Machine-learning estimates, not calculations

| compound | space group | system | method | result |
|---|---|---|---|---|
| β-Si3N4 | P63/m | Ga_N substitutional defect paired with Al occupying one Si site at nearest-neighbour distance | ML-predicted HSE06 | binding energy (positive if they attract) (Al_Si(-1) + Ga_N(-1) → Al_Si–Ga_N(-2)) -0.85 eV |
| wurtzite ZnO | - | Ga on Zn's site next to Y on Zn's site | ML-estimated HSE06 | binding energy when E_F lies at mid-gap -0.43 eV |
| cubic diamond (C) | - | B_C-Pt_C pair | ML-estimated HSE06 | binding energy when E_F lies at the valence band's top 3.12 eV |
| bulk 2H-WSe2 | - | 1NN complex of one Be atom in place of a host W atom with a vacancy on the Se sublattice | ML-estimated HSE06 | binding energy (positive if they attract) (between neutral defects) 1.48 eV |